Estimates, from a fitted model

# ML-estimated atomic volume [Å³]; ML-estimated Debye temperature θ_D [K]; ML-estimated fusion temperature [K]; ML-estimated bulk modulus B [GPa]
As3 Cs1 O9 Zn1: 15.66 322 1200 48.6
Ag2 Hg2 Mo3 O12: 14.17 214 920 64
C3 Cl1 F4 I2 O3: 19.16 148 330 9.3
Cs3 K9 Pb7 S14 Se2: 32.7 159 930 19.6
Mg2 Mo3 S8: 18.42 365 1500 91
AuBiS2: 23.1 160 1000 57
F8 P1 Sb1: 15.42 190 330 12.2
PrCo₁.₅Ni₀.₅Ge₂: 16.76 349 1600 110